Learned estimates of DFT results (not calculations):

## O6 Pd1 Te1 Yb1 (2-1-12) surface (P-31c, No. 163)
ML-r²SCAN results
surface energy per unit area: 1.05 J m⁻²

## Ag2 As2 Sr1 (111) surface (P4/nmm, No. 129)
ML-r²SCAN results
surface energy per unit area: 0.58 J m⁻²